Estimated by a model fitted to DFT

Na(110)–Mo-terminated Mo2B(001) interface by ML-estimated r²SCAN+rVV10 (remark: this method has passed no lab check, and failed one on pairs that react) => W_sep 1.43 J/m^2
bcc Ta(110)/tetragonal WB(112) junction by ML-estimated r²SCAN+rVV10 => W_sep 5.49 J/m^2
cubic Pd13Te3(111)/CsCl-type HoHg(111) junction by ML-estimated r²SCAN+rVV10 => W_sep 3.82 J/m^2
TiN(001) on KBr(001) (rock salt structure) by ML-estimated r²SCAN+rVV10 (remark: this method failed a lab check: a work of adhesion's change between two substrates) => W_sep 0.34 J/m^2
tetragonal TaP(101)/zircon-type HfSiO4(100) junction by ML-estimated r²SCAN+rVV10 (remark: this method failed a lab check: work of separation) => W_sep 1.43 J/m^2
cubic Fe(110)/cubic KZnF3(110) junction by ML-estimated r²SCAN+rVV10 (remark: this method failed a lab check: work of separation) => W_sep 1.07 J/m^2
AlB2-type YbSi2(10-11)/orthorhombic SrNbO3(100) junction by ML-estimated r²SCAN+rVV10 => W_sep 1.77 J/m^2
cubic La(100)/cubic GaAs(100) junction by ML-estimated r²SCAN+rVV10 (remark: this method failed a lab check: work of separation) => W_sep 3.22 J/m^2
Fd-3m YIr2(110) on P-3m1 Cs2PtC2(10-10) by ML-estimated r²SCAN+rVV10 (remark: this method failed a lab check: work of separation) => W_sep 0.92 J/m^2
TiSi2(010) (Cmcm)/tetragonal Sr3Ti2O7(001) junction by ML-estimated r²SCAN+rVV10 (remark: this method failed a lab check: work of separation) => W_sep 1.24 J/m^2
hexagonal InN(0001)B/rhombohedral BaNiF6(11-20) junction by ML-estimated r²SCAN+rVV10 => W_sep 1.68 J/m^2
R-3 BiI3(0001) on F-43m GaP(111)A by ML-estimated r²SCAN+rVV10 => W_sep 0.62 J/m^2
γ′-Cu3Al(001)/trigonal Rb2PtC2(10-10) junction by ML-estimated r²SCAN+rVV10 (remark: this method failed a lab check: work of separation) => W_sep 0.52 J/m^2
hexagonal Be(0001)/orthorhombic LaGaO3(100) junction by ML-estimated r²SCAN+rVV10 (remark: this method failed a lab check: work of separation) => W_sep 1.44 J/m^2
orthorhombic V3B4(001)/cubic Cu3Au(100) junction by ML-estimated r²SCAN+rVV10 => W_sep 4.07 J/m^2
cubic Sc3InN(100)/orthorhombic SrRuO3(010) junction by ML-estimated r²SCAN+rVV10 => W_sep 4.47 J/m^2
fcc Pt(111)/cubic Ag2O(100) junction by ML-estimated r²SCAN+rVV10 (remark: this method failed a lab check: work of separation) => W_sep 2.46 J/m^2
orthorhombic GdAlO3(100)/monoclinic HfSe3(10-1) junction by ML-estimated r²SCAN+rVV10 => W_sep 0.87 J/m^2
tetragonal Pd4S(100)/rhombohedral RbTbSe2(10-14) junction by ML-estimated r²SCAN+rVV10 (remark: this method failed a lab check: work of separation) => W_sep 1.29 J/m^2
I4/mmm NbGa3(001) on Pmmn Cu3Al(021) by ML-estimated r²SCAN+rVV10 => W_sep 2.86 J/m^2
C2/c Cu6Sn5(001) on I41/a BaMoO4(101) by ML-estimated r²SCAN+rVV10 (remark: this method failed a lab check: work of separation) => W_sep 0.54 J/m^2
orthorhombic Zr3AlN(010)/CsCl-type PrHg(110) junction by ML-estimated r²SCAN+rVV10 => W_sep 2.5 J/m^2
tetragonal SnO(001)/spinel ZnCr2O4(100) junction by ML-estimated r²SCAN+rVV10 => W_sep 0.85 J/m^2
monoclinic ZrSe3(001)/scheelite-type SrZnF4(001) junction by ML-estimated r²SCAN+rVV10 => W_sep 0.26 J/m^2